About these data: all values are estimated by a machine-learned model of the named method and are neither calculated nor measured. Some random noise has been added.

The ML-predicted r2SCAN functional places the relaxed adhesion energy (work per area to split the interface, minimized over which surface keeps the impurity) for the Cu(111)-on-Al-ended 211 MAX-type Nb2AlC(0001) interface carrying O at a coverage of 0.38 ML (remark: not checked against measurements) at 1.66 J/m2.
At the ML-predicted r2SCAN level, the interfacial work of separation (both surfaces relaxed, impurity retained by the one that binds it more strongly) for an interface holding 0.62 ML of O between In(101) and Sr-ended cubic perovskite-type SrMoO3(001) (remark: not checked against measurements) is 1.0 J/m².
The ML-predicted r2SCAN+rVV10 prediction for the relaxed work of separation (impurity left on the energetically preferred surface) of the Pd(111)/β-silicon nitride-type Si3N4(10-10) boundary decorated with 6.8 atoms of O per square nanometre (remark: this method failed its lab check) is 1.9 J/m².
In the ML-predicted r2SCAN+rVV10 description of ZnO(11-20) (wurtzite structure) covered first with Cl at a coverage of 1/3 ML and then with In(101) (remark: this method failed a lab check: a work of adhesion's change between two substrates), the interfacial work of separation (both surfaces relaxed, impurity retained by the one that binds it more strongly) is about 0.65 J/m2.
For a system consisting of Sn(100) in contact with rhombohedral MoB2-type MoB2(10-14) across an interface containing H at 0.80 monolayer coverage (remark: not checked against measurements), the ML-predicted r2SCAN relaxed separation energy per unit area is 0.3 J/m².
Method: ML-predicted r2SCAN+rVV10; property: relaxed work of separation; structure: the Ag(111)/Al2O3(0001) (corundum structure) interface with 8.0e14 atoms/cm² of C (remark: this method failed a lab check: a work of adhesion's change between two substrates); value: about 1.2 J/m².
The ML-predicted r2SCAN work of separation after relaxation for CuAu(101) on SiC(11-20) (4H structure) with an amount of N equivalent to 0.81 ML between them (remark: not checked against measurements) is 0.88 J/m².
The ML-predicted r2SCAN result for the work of separation of the Rh(111)/tetragonal zirconia-type HfO2(001) boundary decorated with 0.50 ML of H (remark: not checked against measurements) is 0.4 J/m².
Applied to a layer of Ca(111) on a substrate of rock salt-type TiN(110) with B at a coverage of 0.38 ML sandwiched between them (remark: this method has passed no lab check, and failed one on pairs that react), ML-predicted r2SCAN+rVV10 gives the relaxed film-substrate work of separation as 2.7 J/m2.
The entry for the CuZn(110)/C40-type TaSi2(11-21) interface with N at a dose of 1.3e15 cm^-2 (remark: not checked against measurements) records the ML-predicted r2SCAN interfacial work of separation (both surfaces relaxed, impurity retained by the one that binds it more strongly) as 0.72 J/m².
